Approximate values from a learned model for materials that may not exist

According to ML-r²SCAN+rVV10, SrZrO3(010) (Pnma)/ZnSb2O6(100) (P42/mnm) (remark: this method failed a lab check) has an interfacial work of separation of 1.57 J/m².
At the ML-r²SCAN+rVV10 with HSE06 band edges level, Sb(0001) on La2O3(0001) (A-type sesquioxide structure) shows a Schottky barrier Φn of 3.14 eV.
According to ML-r²SCAN with HSE06 band edges, nitrogen on the sulfur site in Mg6S7 (space group P21/m, #11) (remark: further charges may be stable) has a (+1/0) donor level above the valence band of 0.41 eV.
According to ML-r²SCAN, TbOsAl4Ge2 (space group R3, #146) has a resistivity ρ at 300 K of 43.9 μΩ·cm.
According to ML-r²SCAN, Sr–Si–Y–O–N glass (18.8 at.% Sr, 17.4 at.% Si, 8.5 at.% Y, 33.2 at.% O and 22.1 at.% N) (remark: a learned potential made the glass) has a ΔE_form of -2.44 eV/atom.
At the ML-r²SCAN+rVV10 with HSE06 band edges level, Fe(110) on HfO2(110) (polar orthorhombic hafnia structure) shows a Schottky barrier Φn of 2.41 eV.
At the ML model of the study of adsorption in HSE06 (starting from r²SCAN's structures) level, the (110) surface of Sn3Ca2O8 (space group Cmce) shows a HSE06 adsorption energy of H of -0.18 eV.
At the ML-r²SCAN level, SrBaPd5Si2 (space group P4/mmm, #123) shows a shear elastic modulus of 28.5 GPa.
At the ML-r²SCAN+rVV10 level, Fe(110) bonded to W2C(111) (remark: this method failed a lab check) shows an interfacial work of separation of 4.03 J/m².
At the ML-r²SCAN with HSE06 band edges level, La on Ca's site in Ca6GaN5 (space group P63/mcm) (in the growth that favours it most) (remark: further charges may be stable) shows a formation energy with the Fermi level at midgap of -0.62 eV.
According to ML-r²SCAN, RbUNbO6 (space group Imma, #74) has an effective mass of holes of 2.46 mₑ.
At the ML-HSE level, Zn2O(CN2) (space group P-4m2, #115) shows an estimated band gap of 3.42 eV.